# Output of a DFT surrogate for possibly hypothetical materials

We ran ML-r2SCAN on BaZn4O5 (space group P3m1, #156) (at 300 K) and found that its lattice thermal conductivity at a grain size of 100 nm is 3.95 W/m·K. When YbClF (space group P4/nmm, #129) (at 300 K) is calculated with ML-r2SCAN, the lattice thermal conductivity at a grain size of 100 nm is 2.14 W/m·K. When InCuBAuSe4 (space group Pmc21) (at 300 K) is calculated with ML-r2SCAN, the lattice thermal conductivity at a grain size of 100 nm is 0.63 W/m·K. We ran ML-r2SCAN on BaV2O6 (barium metavanadate) (space group P321, #150) (at 300 K) and found that its lattice thermal conductivity at a grain size of 100 nm is 1.54 W/m·K. When Mn3SnO8 (space group P63mc, #186) (at 300 K) is calculated with ML-r2SCAN+U, the lattice thermal conductivity at a grain size of 100 nm is 11.3 W/m·K. We ran ML-r2SCAN on RbY3Br10 (space group Fm-3m) (at 300 K) and found that its lattice thermal conductivity at a grain size of 100 nm is 0.371 W/m·K. We ran ML-r2SCAN on LiBa4Si4N8F (space group P4nc, #104) (at 300 K) and found that its lattice thermal conductivity at a grain size of 100 nm is 2.90 W/m·K. We ran ML-r2SCAN on Bi25BO40 (space group P23, #195) (at 300 K) and found that its lattice thermal conductivity at a grain size of 100 nm is 0.72 W/m·K. When W2TeS3 (space group P-6m2, #187) (at 300 K) is calculated with ML-r2SCAN+rVV10, the lattice thermal conductivity at a grain size of 100 nm is 25.0 W/m·K. We ran ML-r2SCAN+rVV10 on Ca5As2OSe (space group Cmc21) (at 300 K) and found that its lattice thermal conductivity at a grain size of 100 nm is 1.37 W/m·K. We ran ML-r2SCAN on La13Dy3O24 (space group C2, #5) (at 300 K) and found that its lattice thermal conductivity at a grain size of 100 nm is 3.01 W/m·K. We ran ML-r2SCAN on Na4SrCa7I4O24 (space group Fm-3m) (at 300 K) and found that its lattice thermal conductivity at a grain size of 100 nm is 1.62 W/m·K. We ran ML-r2SCAN on SnLa2Dy2O7 (space group P42/mnm, #136) (at 300 K) and found that its lattice thermal conductivity at a grain size of 100 nm is 2.12 W/m·K. We ran ML-r2SCAN on Li2Nb4O11 (space group C2/c, #15) (at 300 K) and found that its lattice thermal conductivity at a grain size of 100 nm is 2.18 W/m·K. When Cu2FeSnS4 (space group P-42m) (at 300 K) is calculated with ML-r2SCAN, the lattice thermal conductivity at a grain size of 100 nm is 3.95 W/m·K. We ran ML-r2SCAN+rVV10 on GeSeO (space group P63mc, #186) (at 300 K) and found that its lattice thermal conductivity at a grain size of 100 nm is 6.2 W/m·K. We ran ML-r2SCAN on Sm(OH)2Br (space group Cm, #8) (at 300 K) and found that its lattice thermal conductivity at a grain size of 100 nm is 2.75 W/m·K. We ran ML-r2SCAN on Ba7SrAs14P2O48 (space group P-1, #2) (at 300 K) and found that its lattice thermal conductivity at a grain size of 100 nm is 0.88 W/m·K. We ran ML-r2SCAN on In6IrO12 (space group R-3, #148) (at 300 K) and found that its lattice thermal conductivity at a grain size of 100 nm is 2.60 W/m·K. We ran ML-r2SCAN on ZnCoSe2 (space group P-4m2, #115) (at 300 K) and found that its lattice thermal conductivity at a grain size of 100 nm is 7.8 W/m·K. We ran ML-r2SCAN+rVV10 on PtGeSe (space group P213) (at 300 K) and found that its lattice thermal conductivity at a grain size of 100 nm is 7.6 W/m·K. When CsYP2O7 (cesium yttrium diphosphate) (space group P21, #4) (at 300 K) is calculated with ML-r2SCAN, the lattice thermal conductivity at a grain size of 100 nm is 0.76 W/m·K. When La3SbO6 (space group R-3) (at 300 K) is calculated with ML-r2SCAN+U, the lattice thermal conductivity at a grain size of 100 nm is 1.91 W/m·K. When MnGeF6 (space group P-1, #2) (at 300 K) is calculated with ML-r2SCAN+U, the lattice thermal conductivity at a grain size of 100 nm is 2.78 W/m·K. We ran ML-r2SCAN on RbVO2(IO3)2 (space group P-1, #2) (at 300 K) and found that its lattice thermal conductivity at a grain size of 100 nm is 0.84 W/m·K. When Sr4Li4AgP5 (space group P63/mmc, #194) (at 300 K) is calculated with ML-r2SCAN+rVV10, the lattice thermal conductivity at a grain size of 100 nm is 1.80 W/m·K. We ran ML-r2SCAN on Sr2TaN3 (space group C2/c, #15) (at 300 K) and found that its lattice thermal conductivity at a grain size of 100 nm is 1.66 W/m·K. When Cu2Ge2Te3S2 (space group P1) (at 300 K) is calculated with ML-r2SCAN, the lattice thermal conductivity at a grain size of 100 nm is 2.17 W/m·K. When KBiW2O8 (potassium bismuth double tungstate) (space group C2/c, #15) (at 300 K) is calculated with ML-r2SCAN, the lattice thermal conductivity at a grain size of 100 nm is 1.40 W/m·K. We ran ML-r2SCAN+U on MgMn2O2F6 (space group P1) (at 300 K) and found that its lattice thermal conductivity at a grain size of 100 nm is 3.65 W/m·K. When double perovskite NaBa2ReO6 (at 300 K) is calculated with ML-r2SCAN, the lattice thermal conductivity at a grain size of 100 nm is 2.29 W/m·K. We ran ML-r2SCAN+U on FeCo2(PO4)3 (space group C2) (at 300 K) and found that its lattice thermal conductivity at a grain size of 100 nm is 1.37 W/m·K.